compound & symmetry & case & functional & remark & result \\
\hline
a-Ga$_{0.36}$Sn$_{0.32}$Zn$_{0.32}$O$_{1.5}$ & - & - & ML-r2SCAN+rVV10 & a learned potential made the glass & Young's modulus 115 GPa \\
Ac2 S4 Se1 Si1(112) slab & I4$_{1}$cd & from the bulk band edges & ML-HSE06 hybrid DFT & - & VBM depth below vacuum 5.91 eV \\
Sr$_{2}$AgSn$_{3}$P$_{3}$ (strontium silver tin phosphide) & P$\bar{4}$3m & - & ML-r2SCAN meta-GGA & - & plasma frequency 2.27 eV \\
Sc$_{6}$RhSe$_{5}$ (scandium rhodium selenide) & C2/m & - & ML-r2SCAN meta-GGA & - & bulk modulus K 79 GPa \\
La$_{3}$TaGa$_{2}$O$_{10}$ (lanthanum tantalum gallium oxide) & P1 & - & ML-r2SCAN meta-GGA & - & static dielectric constant κ 31.1 \\
Li$_{3}$Fe$_{2}$GaSe$_{6}$ (lithium iron gallium selenide) & C2 & - & ML-r2SCAN and r2SCAN+rVV10 & - & static dielectric constant κ 9.9 \\
BaIn2Pd & Amm2 & - & ML-r2SCAN meta-GGA & - & formation energy per atom -0.64 eV atom⁻¹ \\
Fe3Pt on diamond(111) & - & - & ML-r2SCAN with HSE06 band edges & this method failed a lab check & barrier height Φ$_{Bn}$ 4.16 eV \\
zirconium (Zr) & P6$_{3}$/mmc & isolated Zn solute atom & ML-r2SCAN meta-GGA & - & dissolution energy from the elemental solute -0.14 eV \\
I41md TaP(103) on Pm-3m PbTiO3(100) & - & - & ML-r2SCAN+rVV10 & this method failed a lab check & work of separation 1.11 J/m^2 \\
a-HfAlO$_{x}$N$_{y}$ (Hf:Al = 57:43, O:N = 29:71) & - & - & ML-r2SCAN with HSE06's shift & a learned potential made the glass; this method failed a lab check & predicted optical band gap E$_{g}$ from the Tauc plot 3.30 eV \\
Ca$_{4}$ZrN$_{4}$ (calcium zirconium nitride) & P$\bar{4}$3m & vacant Zr site & ML-r2SCAN with HSE06 band edges & further charges may be stable & (1+/0) charge transition level above the VBM 1.73 eV \\
C1 Ca2 O12 Pt3 Sr2 & P$\bar{1}$ & - & ML-HSE06 hybrid DFT & - & predicted band gap 2.59 eV \\
Hf2 K3 O6 Tl1 & P2$_{1}$/m & - & ML-r2SCAN meta-GGA & - & bulk modulus K 70 GPa \\
Li$_{2}$U$_{3}$V$_{2}$O$_{15}$ (lithium uranium vanadium oxide) & R$\bar{3}$m & vacant O site, at the allowed chemical potentials that minimize its formation energy & ML-r2SCAN with HSE06 band edges & further charges may be stable & defect formation enthalpy with the Fermi energy at midgap 0.62 eV \\
amorphous Ti79Ni10P11 & - & - & ML-r2SCAN meta-GGA & a learned potential made the glass & volumetric mass density 4.93 g cm⁻³ \\